## Y2Pt2Mo (Immm)
ML-r2SCAN results
mean sound speed: 2.42 km/s